Calculated results with some random noise added

4H-CSi, pair made of a N interstitial and a Ti-on-Si substitution
functional: approximate hybrid DFT (HSE06)
remark: Ti_Si–N_i can rearrange into a lower defect; N_i can rearrange into a lower defect
binding energy (positive if they attract) (Ti_Si(0) + N_i(+1) → Ti_Si–N_i(+1)): 0.74 eV

α-Al2O3, pair made of a Ga-on-Al substitution and a C-on-O substitution
functional: approximate hybrid DFT (HSE06)
transition level above valence band (+2/0): 2.87 eV